Estimated by a model fitted to DFT

monoclinic HfO2, complex of a niobium atom occupying a hafnium site and rhenium substituting for hafnium
functional: ML-predicted HSE06
remark: shallow levels aren't counted
+4/+3 level, VBM-referenced: 1.75 eV

WS2 [P63/mmc], interstitial antimony diffusion, bulk 2H, charge 0
functional: estimated r2SCAN
rate-limiting migration barrier: 0.92 eV

silicon, Ag_Si-S_Si complex
functional: ML-estimated HSE06
remark: shallow levels aren't counted
energy of the 0/-1 transition above the valence band top: 0.94 eV

zinc-blende BAs, nearest-neighbour pair of a single Ca atom replacing B and an extra Be atom between lattice sites
functional: surrogate HSE06
binding energy of the neutral pair: 0.5 eV

hexagonal GaN, Sc_Ga-Ti_Ga pair
functional: estimated HSE06
energy gain upon Sc_Ga(0) + Ti_Ga(+1) → Sc_Ga–Ti_Ga(+1): 0.13 eV

4H-SiC, Sn-on-Si substitution directly beside Ga at a site normally held by Si
functional: ML-estimated HSE06
binding energy when E_F lies at the conduction band's bottom: -0.06 eV

theta-Al2O3, C_O-Sn_Al pair
functional: estimated HSE06
remark: shallow levels aren't counted
transition level above valence band (+3/+1): 1.64 eV

LaAlO3, interstitial Ta atoms, q = +1, rhombohedral
functional: ML-estimated r2SCAN
rate-limiting migration barrier: 1.59 eV

α-BeO, vacancy on the O sublattice adjacent to a single Se atom replacing O
functional: ML-predicted HSE06
remark: shallow levels aren't counted
E(+2/0) − E_VBM: 4.16 eV

C [Fd-3m], Sn on C's site next to interstitial Ni
functional: ML-predicted HSE06
complex binding energy, Sn_C(0) + Ni_i(-1) → Sn_C–Ni_i(-1): 1.01 eV

ZrSiO4, Te_i with charge +2, zircon-type
functional: surrogate HSE06
activation energy for migration: 0.77 eV

alpha-quartz GeO2 [P3121], S_O substitution paired with S at an O site
functional: surrogate HSE06
binding energy of the complex formed via S_O(+1) + S_O(+1) → S_O–S_O(+2): 1.43 eV

α-quartz SiO2, Zn_Si-V_O pair
functional: estimated HSE06
binding energy with the Fermi level at the conduction band's bottom: 0.79 eV

wurtzite ZnO, Cl_O-Mo_Zn pair
functional: ML-estimated HSE06
remark: shallow levels aren't counted
CBM-referenced depth of ε(+4/+3): 2.07 eV

zinc-blende ZnS [F-43m], Se on S's site next to interstitial Cl
functional: ML-estimated HSE06
binding energy (positive if they attract) (Se_S(0) + Cl_i(-1) → Se_S–Cl_i(-1)): 0.18 eV

zinc-blende GaAs, O on As's site next to O on As's site
functional: ML-estimated HSE06
fixed-charge binding energy (q = 0): 1.15 eV

zinc-blende GaP, complex of Br in place of one P atom and Ca replacing a Ga atom
functional: surrogate HSE06
remark: shallow levels aren't counted
0/-1 level relative to the VBM: 1.96 eV

β-Si3N4, single Mn atom replacing Si with the Sn_Si substitutional defect as its nearest neighbour
functional: surrogate HSE06
binding energy of the pair in charge state 0: 0.09 eV

rutile (TiO2), nearest-neighbor pair of Mg on the Ti site and C substituting for O
functional: ML-HSE06
remark: shallow levels aren't counted
+4/+2 charge-state transition energy above the VBM: 2.25 eV

cubic Sc2O3 [Ia-3], complex of carbon in place of one scandium atom and molybdenum on the scandium site
functional: ML-predicted HSE06
remark: shallow levels aren't counted
(-2/-3) level measured from the valence band maximum: 4.88 eV

diamond-cubic Ge [Fd-3m], Li_i interstitial beside a Li_i interstitial
functional: ML-HSE06
binding energy (positive if they attract) (Li_i(+1) + Li_i(+1) → Li_i–Li_i(+2)): -0.24 eV

rutile SnO2, P substituting for O paired with S in place of one O atom
functional: surrogate HSE06
binding energy of the complex formed via P_O(-1) + S_O(0) → P_O–S_O(-1): 0.28 eV

β-Ga2O3, substitutional antimony on the gallium sublattice beside an aluminum atom occupying a gallium site
functional: estimated HSE06
remark: shallow levels aren't counted
+2/0 charge-state transition energy above the VBM: 3.39 eV

h-BN [P63/mmc], Zn_B substitutional defect as a nearest neighbour of Fe occupying one B site
functional: ML-estimated HSE06
binding energy of the complex formed via Fe_B(0) + Zn_B(0) → Fe_B–Zn_B(0): 0.95 eV